Estimated by a model fitted to DFT

CoGa(110)/LaGa₂(101̄1) stack by estimated r2SCAN+rVV10 → work of separation per unit area 2.3 J/m^2
SnO₂(100)/InI(001) stack by estimated r2SCAN+rVV10 → work of separation per unit area 0.6 J/m^2
Fm-3m Al(100) on Immm Na2PtO2(010) by estimated r2SCAN+rVV10 (remark: this method failed a lab check: work of separation) → work of separation per unit area 1.1 J/m^2
Fm-3m NaCl(100) on F-43m VFeSb(100) by estimated r2SCAN+rVV10 → work of separation per unit area 0.7 J/m^2
film of Y(0001) on WO₂(100) by estimated r2SCAN+rVV10 (remark: this method has passed no lab check, and failed one on pairs that react) → interface separation energy 2.8 J/m^2
DyH₂(110)/B₆O(011̄2) stack by estimated r2SCAN+rVV10 (remark: this method failed a lab check: work of separation) → work of separation per unit area 3 J/m^2
Mo₂N(100)/Ta₃B₂(100) stack by estimated r2SCAN+rVV10 → work of separation per unit area 4.4 J/m^2
Ti₂GaC(0001)/SrMg₂Sb₂(0001) stack by estimated r2SCAN+rVV10 (remark: this method failed a lab check: work of separation) → work of separation per unit area 2.3 J/m^2
FeNi₃(100)/GeS(100) stack by estimated r2SCAN+rVV10 (remark: this method failed a lab check: work of separation) → work of separation per unit area 2.2 J/m^2
Tc(101̄0)/Mo₂N(001) stack by estimated r2SCAN+rVV10 → work of separation per unit area 4.3 J/m^2
Rb₂PtCl₆(111)/AlN(0001)B stack by estimated r2SCAN+rVV10 → work of separation per unit area 0.9 J/m^2
Co₂Si(101)/YGa₂(101̄1) stack by estimated r2SCAN+rVV10 → work of separation per unit area 3.4 J/m^2
Ta₂N(101̄0)/YB₁₂(110) stack by estimated r2SCAN+rVV10 → work of separation per unit area 4.5 J/m^2
V₈N(110)/V₃B₄(001) stack by estimated r2SCAN+rVV10 → work of separation per unit area 6.2 J/m^2
CoGe(100)/CoPt(001) stack by estimated r2SCAN+rVV10 → work of separation per unit area 3.5 J/m^2
P6/mmm LaGa2(10-12) on I-42d MgGeAs2(001) by estimated r2SCAN+rVV10 (remark: this method failed a lab check: work of separation) → work of separation per unit area 2.1 J/m^2
PtSi(100)/TiB₂(0001) stack by estimated r2SCAN+rVV10 → work of separation per unit area 4.8 J/m^2
Rh(111)/TlBr(100) stack by estimated r2SCAN+rVV10 (remark: this method failed a lab check: work of separation) → work of separation per unit area 0.8 J/m^2
LaSe(100)/RuO₂(100) stack by estimated r2SCAN+rVV10 → work of separation per unit area 3.2 J/m^2
ScSe(100)/CoGe(001) stack by estimated r2SCAN+rVV10 → work of separation per unit area 2.6 J/m^2
R-3m Y2C(10-14) on F-43m InAs(110) by estimated r2SCAN+rVV10 (remark: this method failed a lab check: work of separation) → work of separation per unit area 1.6 J/m^2
Im-3m V(100) on Pnma BaCeO3(001) by estimated r2SCAN+rVV10 (remark: this method failed a lab check: work of separation) → work of separation per unit area 2.3 J/m^2
Ti₆Ge₅(010)/PtSi(101) stack by estimated r2SCAN+rVV10 → work of separation per unit area 3.1 J/m^2
NbB₂(0001)/V₂O₅(001) stack by estimated r2SCAN+rVV10 (remark: this method failed a lab check: work of separation) → work of separation per unit area 3.6 J/m^2
Nb₂Se(100)/RbCl(100) stack by estimated r2SCAN+rVV10 (remark: this method failed a lab check: work of separation) → work of separation per unit area 0.4 J/m^2
PdCu₃(100)/MoSi₂(001) stack by estimated r2SCAN+rVV10 → work of separation per unit area 3.9 J/m^2
LaS(100)/Nd₂S₃(101) stack by estimated r2SCAN+rVV10 (remark: this method failed a lab check: work of separation) → work of separation per unit area 1 J/m^2
WSi₂(001)/NdMg₂(111) stack by estimated r2SCAN+rVV10 → work of separation per unit area 3.2 J/m^2
Ni₃S₂(101̄1)/BaNbO₃(100) stack by estimated r2SCAN+rVV10 → work of separation per unit area 1.9 J/m^2
YPd₃(110)/Ir(110) stack by estimated r2SCAN+rVV10 → work of separation per unit area 3.9 J/m^2
film of Re(0001) on Al₂SiO₅(001) by estimated r2SCAN+rVV10 (remark: this method failed a lab check: a work of adhesion's change between two substrates) → interface separation energy 1.3 J/m^2
Co₂AlSi₂(112̄0)/CaF₂(111) stack by estimated r2SCAN+rVV10 (remark: this method failed a lab check: work of separation) → work of separation per unit area 0.5 J/m^2